Output of a DFT surrogate for possibly hypothetical materials (not first-principles results):

Task: estimate the ML-HSE06 + SOC result for Al0.375Ga0.625N/Mg0.1875Cd0.25Zn0.5625O on ZnO(10−10) (remark: this method failed a lab check).
Answer: conduction band step from the first layer to the second layer -0.95 eV

Task: estimate the ML-DFT-r2SCAN result for the (301) surface of SrPt4Bi12 in Im-3.
Answer: work function Φ 4.01 eV

Q: What does ML-HSE06 with spin-orbit coupling where it matters, averaged at 300 K, over all directions give for strontium orthosilicate (Sr2SiO4) in Imma, orthorhombic?
A: The avg. mh* at the HSE06 level is 2.25 mₑ.

Task: estimate the ML-DFT-r2SCAN result for v_Y[0] in Y3Rh6Al2 in Im-3m, cubic (yttrium chemical potential at its upper limit).
Answer: formation enthalpy 4.09 eV

Task: estimate the ML-DFT-r2SCAN result for Sr2Zn5Si in Cmcm, orthorhombic.
Answer: predicted band gap 0.00 eV

Q: What does ML-r2SCAN with HSE06's shift give for amorphous W0.16Ge0.2P0.09Se0.55 (remark: a learned potential made the glass; this method failed a lab check)?
A: The predicted Tauc-plot optical bandgap is 1.50 eV.

Q: What does ML-DFT-r2SCAN give for Sc4ON3 in P4/mmm, tetragonal?
A: The plasma frequency ωp is 4.39 eV.

Task: estimate the ML-HSE06, on the structure from r2SCAN result for TlAsS2O7 in Ibam, orthorhombic.
Answer: high-frequency dielectric constant (HSE06) 2.91

Task: estimate the ML-r2SCAN+rVV10 result for the Na (110)/corundum-type Al2O3 (0001) interface (remark: this method failed a lab check).
Answer: ideal work of separation 1.14 J/m^2

Q: What does ML-HSE06 + SOC give for a Ga0.375In0.625As/Al0.5625Ga0.4375As0.375Sb0.625 heterostructure grown on InP(001) (remark: this method failed a lab check)?
A: The conduction band step from the first layer to the second layer is 1.11 eV.

Q: What does ML-DFT-r2SCAN give for v_Ti[0] in TiFe2Mg5 in I4/mmm, tetragonal (titanium chemical potential at its upper limit)?
A: The formation enthalpy is 1.50 eV.

Q: What does ML-DFT-r2SCAN give for the amorphous SiO2/HfO2 interface modified by an oxide layer of 75 at.% Ge and 25 at.% Eu on a cation basis (remark: a learned potential made the glass; this method failed a lab check; the HfO2 is largely crystalline)?
A: The ΔVt is -0.176 V.

Q: What does ML-DFT-HSE06 give for NaCuAsO4 in I-4, tetragonal?
A: The predicted band gap is 3.87 eV.

Task: estimate the ML-r2SCAN with HSE06 band edges result for H_i in magnesium titanate (MgTiO3) in R3c, rhombohedral (remark: further charges may be stable).
Answer: (0/+) charge transition level above the VBM 4.24 eV

Q: What does ML-HSE06 with spin-orbit coupling give for Rb4Ag8Te3Se3 in Cmcm, orthorhombic?
A: The predicted band gap is 0.88 eV.

Task: estimate the ML-r2SCAN+rVV10 result for SrFeIr in P4/nmm.
Answer: shear modulus 26.7 GPa